Task: estimate the ML-r2SCAN+rVV10 result for orthorhombic Y₂OS₂ (space group Pnma, no. 62) (temperature: 300).
Answer: isotope-pure κ_ph at T = 300 K, averaged over directions (BTE, r2SCAN) 5 W m⁻¹ K⁻¹

Q: What does ML-r2SCAN+rVV10 give for Ba₃V₂O₈(0001) covered by BaSrTi₂O₆(100) [perovskite (110)] (remark: this method failed a lab check)?
A: The work of interfacial separation is 0.6 J m-2.